Estimates for ideal, clean interfaces

When a Cu(111)/ZnSe(110) junction is calculated with estimated r2SCAN+rVV10 (remark: this method failed a lab check: work of separation), the work of separation W_sep is 1.13 J/m².

When a Pd7Se4(110)/Ru(10-10) junction is calculated with estimated r2SCAN+rVV10, the work of separation W_sep is 3.39 J/m².

We ran estimated r2SCAN+rVV10 on a Rh2P(111)/FePd(101) junction and found that its work of separation W_sep is 2.93 J/m².

When a Tm(0001)/FePt(100) junction is calculated with estimated r2SCAN+rVV10, the work of separation W_sep is 4.42 J/m².

We ran estimated r2SCAN+rVV10 on a Sb2Te(0001)/trigonal La2O3(0001) junction (remark: this method failed a lab check: work of separation) and found that its work of separation W_sep is 0.31 J/m².

We ran estimated r2SCAN+rVV10 on a Ta5Ge3(101)/Pd2B(101) junction and found that its work of separation W_sep is 3.9 J/m².

We ran estimated r2SCAN+rVV10 on a HfC(100)/HfB2(10-11) junction and found that its work of separation W_sep is 2.77 J/m².

We ran estimated r2SCAN+rVV10 on a Pb(110)/ScNbO4(010) junction (remark: this method failed a lab check: work of separation) and found that its work of separation W_sep is 0.41 J/m².